Estimates for ideal, clean interfaces

compound	theory	remark	ideal work of separation [J m⁻²]
Pd7Se2(001) [P21/c]/Pt2Ge(10-10) [P-62m]	ML-estimated r2SCAN+rVV10	-	2.6
ZrRh3(110) [Pm-3m]/ZnSe(110) [F-43m]	ML-estimated r2SCAN+rVV10	this method failed a lab check: work of separation	2.3
NdMg2(111) [Fd-3m]/YH2(111) [Fm-3m]	ML-estimated r2SCAN+rVV10	-	1.4
RbCl(100) [Fm-3m]/CaTe(100) [Fm-3m]	ML-estimated r2SCAN+rVV10	-	0.5
Sr(111)/TiAl-ended Ti3AlN(111)	ML-estimated r2SCAN+rVV10	this method has passed no lab check, and failed one on pairs that react	1.7
I4/mmm WSi2(110) on Imm2 Cu2SnTe3(101)	ML-estimated r2SCAN+rVV10	-	1.7
DyH2(110) [Fm-3m]/Ag2MoO4(110) [Fd-3m]	ML-estimated r2SCAN+rVV10	this method failed a lab check: work of separation	2.6
Cu3Ge(100) [Pmmn]/TcP3(100) [Pnma]	ML-estimated r2SCAN+rVV10	this method failed a lab check: work of separation	2.1
Sn(100)/Sr-ended SrMoO3(001)	ML-estimated r2SCAN+rVV10	this method has passed no lab check, and failed one on pairs that react	1
Pm-3m HfRu(110) on I4/m Zr5Te4(110)	ML-estimated r2SCAN+rVV10	-	2
TiAl(001) [P4/mmm]/YScO3(001) [Pnma]	ML-estimated r2SCAN+rVV10	this method failed a lab check: work of separation	2.4
TiSi(001) [Pnma]/SrZrN2(10-14) [R-3m]	ML-estimated r2SCAN+rVV10	this method failed a lab check: work of separation	1.9